Surrogate-model predictions

{"formula": "tetragonal dimolybdenum boride (211)/cubic lead selenide (110)", "xc": "estimated r2SCAN+rVV10", "remark": "this method failed a lab check: work of separation", "interface separation energy [J/m^2]": 1.93}
{"formula": "D03 LaMg₃(110)/orthorhombic hafnium disilicide (021)", "xc": "estimated r2SCAN+rVV10", "interface separation energy [J/m^2]": 2.48}